These calculated values have been blurred a little, so none is exact

{"formula": "2H-AlN", "case": "oxygen–hafnium defect pair (O_N–Hf_Al)", "xc": "approximate HSE06", "binding energy E_b (positive = bound) for (Hf_Al–O_N)^{×} from Hf_Al^{×} + O_N^{×} [eV]": 1.28}
{"formula": "diamond cubic Si", "sg": "No. 227", "case": "indium–gallium defect pair (In_Si–Ga_Si)", "xc": "approximate HSE06", "binding energy E_b (positive = bound) for (Ga_Si–In_Si)^{×} from Ga_Si′ + In_Si^{×} + h⁺ [eV]": 1.33}